Machine-learning estimates, not calculations

Q: What does estimated r2SCAN+rVV10 give for R-3m SrZrN2(10-14) on Cmcm CaSO4(010)?
A: The work of separation is 0.64 J/m².

Task: estimate the estimated r2SCAN+rVV10 result for the P6_3/mmc Ti(0001)/P4/mmm PdHg(111) interface.
Answer: work of separation 3.77 J/m²

Task: estimate the estimated r2SCAN+rVV10 result for the P6/mmm TaB2(10-12)/Fd-3m LaMg2(100) interface.
Answer: work of separation 3.44 J/m²

Q: What does estimated r2SCAN+rVV10 give for the P6_3/mmc SrIn2P2(0001)/P-3m1 SrZn2P2(0001) interface?
A: The work of separation is 1.27 J/m².

Q: What does estimated r2SCAN+rVV10 give for Pm-3m Ni3Si(110) on P-62m Pd2Si(10-10)?
A: The work of separation is 4.16 J/m².

Task: estimate the estimated r2SCAN+rVV10 result for a Rh(001) coating on PbF2(111) (fluorite type) (remark: this method failed a lab check: a work of adhesion's change between two substrates).
Answer: work of separation 0.98 J/m²

Task: estimate the estimated r2SCAN+rVV10 result for the Fm-3m Co(100)/I-42d CaGeN2(110) interface (remark: this method failed a lab check: work of separation).
Answer: work of separation 2.1 J/m²

Task: estimate the estimated r2SCAN+rVV10 result for R-3 Mo3Te4(10-11) on I4/m Nb5Se4(100).
Answer: work of separation 0.48 J/m²

Q: What does estimated r2SCAN+rVV10 give for the Pm-3m NdCd(110)/Fm-3m ScAs(100) interface?
A: The work of separation is 1.46 J/m².

Task: estimate the estimated r2SCAN+rVV10 result for the Pm-3m YbIn(100)/Pm-3m HoRh(110) interface.
Answer: work of separation 2.36 J/m²

Q: What does estimated r2SCAN+rVV10 give for the F-43m GaN(110)/Cmc2_1 Ag2GeS3(110) interface?
A: The work of separation is 1.17 J/m².

Task: estimate the estimated r2SCAN+rVV10 result for Im-3m Mo(110) on Pm-3m PaIr3(100).
Answer: work of separation 5.4 J/m²

Q: What does estimated r2SCAN+rVV10 give for the P6_3/mmc Hf(0001)/P6_3/mmc LaSeF(10-12) interface (remark: this method failed a lab check: work of separation)?
A: The work of separation is 1.92 J/m².

Q: What does estimated r2SCAN+rVV10 give for the Pm-3m Pd3Sn(100)/Pca2_1 Bi2MoO6(100) interface (remark: this method failed a lab check: work of separation)?
A: The work of separation is 1.2 J/m².

Task: estimate the estimated r2SCAN+rVV10 result for the Fd-3m LaMg2(100)/F-43m InP(110) interface (remark: this method failed a lab check: work of separation).
Answer: work of separation 2.38 J/m²

Q: What does estimated r2SCAN+rVV10 give for the Pnma SrCaSi(001)/P4/nmm LaOCl(001) interface?
A: The work of separation is 0.51 J/m².

Q: What does estimated r2SCAN+rVV10 give for the Fm-3m K2SnCl6(100)/P2_12_12_1 ZnO2H2(001) interface?
A: The work of separation is 0.43 J/m².

Task: estimate the estimated r2SCAN+rVV10 result for the Pm-3m LiTl(110)/I4/mmm WSi2(001) interface.
Answer: work of separation 1.76 J/m²

Q: What does estimated r2SCAN+rVV10 give for P-3m1 AgScSe2(10-14) on Fm-3m MgSe(100)?
A: The work of separation is 0.67 J/m².

Q: What does estimated r2SCAN+rVV10 give for the Fd-3m Bi2Ir2O7(100)/Pnma Co2Si(100) interface?
A: The work of separation is 2.87 J/m².

Q: What does estimated r2SCAN+rVV10 give for the I4_1/amd Sn(100)/Pnma IrGe(101) interface?
A: The work of separation is 1.89 J/m².

Q: What does estimated r2SCAN+rVV10 give for the Pnnm CuSe2(010)/Cmc2_1 Si2N2O(110) interface (remark: this method failed a lab check: work of separation)?
A: The work of separation is 0.78 J/m².

Task: estimate the estimated r2SCAN+rVV10 result for the Im-3m Li(100)/I4_1/a HfGeO4(001) interface (remark: this method failed a lab check: work of separation).
Answer: work of separation 2.51 J/m²

Task: estimate the estimated r2SCAN+rVV10 result for the P4/nmm NdOCl(001)/F-43m NbFeSb(110) interface.
Answer: work of separation 0.64 J/m²